The following values are all machine-learning estimates of the named functional's results, rather than calculations or measurements. Some random noise has been added.

In the ML-hybrid DFT (HSE06) description of a defect pair of a rhenium-on-zinc substitution and a tantalum-on-zinc substitution (ReZn–TaZn) in zinc blende ZnS, the binding energy (positive if they attract) (between neutral defects) is 3.1 eV.
In the case of O on the Se sublattice next to one Fe atom adsorbed on the sheet in 1L MoSe2 (remark: all defects neutral), the pair binding energy from ML-hybrid DFT (HSE06) is about 0.07 eV.
What does ML-hybrid DFT (HSE06) give for the pair binding energy of the nearest-neighbour pair of substitutional Na on the Mo site and substitutional As on the Mo site in 1L MoSe2 (remark: all defects neutral)? 1.2 eV.
Density functional theory with ML-hybrid DFT (HSE06) puts the binding energy (neutral pair from neutral constituents, > 0 is attractive) for the Mo–C complex (Mo_i–C_i) in hafnon (HfSiO4) at 5.5 eV.
Next is a Cl–C defect pair (Cl(i)–C(O)) in zircon (ZrSiO4), where ML-hybrid DFT (HSE06) puts the binding energy (positive if they attract) (between neutral defects) at 3.1 eV.
The ML-hybrid DFT (HSE06) prediction for the binding energy (positive if they attract) (between neutral defects) of interstitial S next to interstitial Sc in theta-Al2O3 (C2/m) is about 4.7 eV.
For the binding energy (positive if they attract) (between neutral defects) for N on O's site next to Sb on O's site in bixbyite In2O3 (Ia-3), the ML-hybrid DFT (HSE06) value is 1.3 eV.
Estimated binding energy (positive if they attract) (between neutral defects) for the (Alᵢ + Fe_Al) complex in theta-aluminium oxide (ML-hybrid DFT (HSE06)): 3.2 eV.
At the ML-hybrid DFT (HSE06) level, the binding energy (positive if they attract) (between neutral defects) for Br on C's site next to interstitial Ta in 3C-SiC (F-43m) is 0.0 eV.
